Estimates, from a fitted model

# ML-estimated lattice parameter c [Å]; ML-estimated bulk modulus B [gigapascals]; ML-estimated modulus of elasticity [GPa]; ML-estimated hardness [gigapascals]; ML-estimated room-temperature thermal conductivity [W/(m K)]
Al$_2$TmO$_4$I (P4/mmm, #123) 10.0 99 133 6.7 3.85
BaCo$_{1.7664}$Ni$_{0.0736}$As$_2$ (I4/mmm, #139) 13.7 67 103 4.64 11.3
SmLi$_5$Ge$_3$ (P6$_3$/mcm, #193) 8.5 48.2 85 3.63 6.1
Ba$_3$BiS (P6$_3$/mmc, #194) 12.0 30.5 42.3 1.58 0.71
YRhMg (P$\bar{6}$2m, #189) 4.92 79 73 4.19 15.5
CaPd (P4/mmm) 5.5 61 59 1.54 129
Zr$_2$NiCoO$_6$ (R$\bar{3}$, #148) 13.1 173 201 9.1 3.90
SmMn$_2$Ge$_{1.04}$Si$_{0.96}$ (I4/mmm, #139) 10.7 100 168 6.2 4.60
CaGe$_2$As$_2$ (I4/mmm, #139) 15.5 58 89 4.11 3.22
TmRu$_4$Sb$_6$ (I$\bar{4}$2m, #121) 8.0 120 153 5.6 4.30
CeLiGe2Se6 (P-31c) 13.6 34.4 42.5 2.45 0.97
Ba$_4$Ho$_8$O$_{21}$SrZn$_4$ (I4/m, #87) 8.2 128 165 8.2 1.80
HgTe$_{0.8}$S$_{0.2}$ (P6$_3$mc, #186) 15.0 46.6 36.8 0.432 0.55
SmCd$_2$Sb$_2$ (P$\bar{3}$m1, #164) 7.0 51 60 2.09 1.89
Mg$_2$GeO$_2$Rh$_5$ (P4/mbm, #127) 4.53 187 201 7.6 17.3
Ti$_{0.6}$Cr$_{0.4}$B$_2$ (P6/mmm, #191) 3.81 237 547 24.5 56